Machine-learning estimates, not calculations

Formula	Method	Remark	Work of separation [J/m^2]
CoSi(110) with a Pt2Ge3(100) overlayer	surrogate r2SCAN+rVV10	-	3.19
Ti3Al(0001) with a Ho(0001) overlayer	surrogate r2SCAN+rVV10	-	2.94
P63/mmc PtSn(10-11) on P4/mbm Nb3B2(100)	surrogate r2SCAN+rVV10	-	3.86
P63/mmc Mg(10-10) on I4/mmm HfH2(112)	surrogate r2SCAN+rVV10	-	1.74
Bi2O3(−101) (bismite structure) covered by Al(001)	surrogate r2SCAN+rVV10	this method failed a lab check: a work of adhesion's change between two substrates	1.11
P63/mmc V2AlC(0001) on Imm2 Cu2SnTe3(010)	surrogate r2SCAN+rVV10	-	2.62
Pm-3m YPt3(111) on F-43m BAs(111)A	surrogate r2SCAN+rVV10	this method failed a lab check: work of separation	2.91
Pm-3m HfRu(110) on P63/mmc Tm(0001)	surrogate r2SCAN+rVV10	-	3.44
MgO(110) (rock salt structure) covered by AgMg(110)	surrogate r2SCAN+rVV10	this method failed a lab check: a work of adhesion's change between two substrates	1.67
MnSb(10-10) with a ZrAl3(001) overlayer	surrogate r2SCAN+rVV10	-	1.83
LaMg(110) with a Lu(10-10) overlayer	surrogate r2SCAN+rVV10	-	1.92
Cu(111) with a ScRh3(111) overlayer	surrogate r2SCAN+rVV10	-	3.57